Machine-learning estimates, not calculations

* monoclinic hafnia, niobium-on-hafnium substitution paired with a zirconium-on-hafnium substitution: ML-estimated DFT-HSE06 binding energy (positive if they attract) (Nb_Hf(0) + Zr_Hf(0) → Nb_Hf–Zr_Hf(0)) 0 eV